Source of all values: a machine-learned model estimating the named method's output, not calculations or measurements. Some random noise has been added.

The ML-predicted HSE06 data give the E_bind for neutral pair from neutral constituents (isolated defects minus complex) for the complex formed by interstitial Au and interstitial S in cubic boron arsenide as 1.45 eV.
Entry for the Mo_Zr–Ptᵢ complex in zircon (ZrSiO₄): ML-predicted HSE06 binding energy of the complex (neutral pair from neutral constituents, positive if bound) = about 4.4 eV.
What does ML-predicted HSE06 give for the binding energy of the complex (positive means attraction) for neutral pair from neutral constituents of interstitial Sc next to interstitial vanadium in bixbyite In2O3 (Ia-3)? -0.3 eV.
ML-predicted HSE06 puts the binding energy (positive if they attract) (between neutral defects) for cobalt in an interstitial position adjacent to yttrium-site silicon in cubic Y2O3 (Ia-3, cubic) at 1.51 eV.
Evaluating the pair binding energy for substitutional fluorine on the Mo site and one lithium atom in place of a host Te atom on neighbouring sites in 1L MoTe2 (remark: all defects neutral) with ML-predicted HSE06 gives about 3.0 eV.
The binding energy (positive if they attract) (between neutral defects) that ML-predicted HSE06 assigns to the (Cl_i + O_i) complex in fluorite calcium difluoride is about 2.72 eV.
Turning to lithium at a site normally held by Mo next to the iron adatom in 1L MoS2, the ML-predicted HSE06 binding energy (energy released when two neutral defects form a neutral pair) amounts to 4.8 eV.
The E$_{bind}$ for neutral pair from neutral constituents (energy cost of separating the pair) obtained with ML-predicted HSE06 for a nearest-neighbor Be$_{\mathrm{Ga}}$–S$_{\mathrm{i}}$ pair in CuAu-I ordered As$_2$GaIn (P$\bar{4}$m2, #115, ordered mixed crystal) is 0.39 eV.
